We used a machine-learned model to estimate what the named method would give for every value below; these are not calculations or measurements. Some random noise has been added.

Next is one Sn atom in place of a host Ge atom at the plane of contact between Cr and Ge(001) (remark: an idealized interface), where surrogate r2SCAN puts the interfacial dopant segregation energy at about -0.3 eV.
With the surrogate r2SCAN functional, the segregation energy (best interface site versus semiconductor bulk, negative values favour pile-up) for interstitial Zn at the junction of V3Ge and Si(001) (remark: an idealized interface) works out to about -0.89 eV.
Modelling one C atom in an interstitial position at the plane of contact between Ca5Ge3 and Si(110) (remark: an idealized interface) with surrogate r2SCAN, one finds that the dopant segregation energy (positive if the dopant prefers the semiconductor interior to every interface site) is -1.7 eV.
Applied to S on the Ge sublattice at an interface site in the amorphous Al2Si2O7/Ge(001) stack (remark: an idealized interface; a learned potential made the glass), surrogate r2SCAN gives the segregation energy as about -2.7 eV.
The entry for an interstitial Pd atom at the buried interface of amorphous ErLaO3-covered Si(001) (remark: an idealized interface; a learned potential made the glass) records the surrogate r2SCAN segregation energy (energy change on moving the dopant from inside the semiconductor to its most stable interface site) as about -0.3 eV.
If surrogate r2SCAN is used for interstitial Mo at the junction of V3Si (A15) and Ge(110) (remark: an idealized interface), the resulting segregation energy (negative when the best interface site is more stable than a site inside the semiconductor) is about -3.8 eV.
